Formula & Method & Remark & Work of adhesion (limited to the metal's work of cohesion) [J/m^2] \\
\hline
Pt3Sn(111) on V-ended V2AlC(0001) (211 MAX structure) & ML-r2SCAN+rVV10 & this method failed a lab check & 3.33 \\
4H-structured SiC(10−10)/Tl(0001) interface & ML-r2SCAN+rVV10 & this method failed a lab check & 0.90 \\
brookite-structured TiO2(110)/Sb(0001) interface & ML-r2SCAN+rVV10 & this method failed a lab check & 0.341 \\
MoN(10−11)/Nb(110) interface & ML-r2SCAN+rVV10 & this method failed a lab check & 4.66 \\
OsB2(110)/Al3Sc(111) interface & ML-r2SCAN+rVV10 & this method failed a lab check & 3.06 \\
ReB2(10−10)/Ag(001) interface & ML-r2SCAN+rVV10 & this method failed a lab check & 2.58 \\
Ni(111) on YAlO3(001) (orthorhombic perovskite structure) & ML-r2SCAN+rVV10 & this method failed a lab check & 1.67 \\
K(110) on BaWO4(001) (scheelite structure) & ML-r2SCAN+rVV10 & this method failed a lab check & 0.227 \\